# Output of a DFT surrogate for materials that may not exist

| Formula | Method | Remark | Interfacial cleavage energy [J/m²] |
|---|---|---|---|
| Al(111)/TeO2(101) interface | ML-r2SCAN+rVV10 | this method failed a lab check | 2.07 |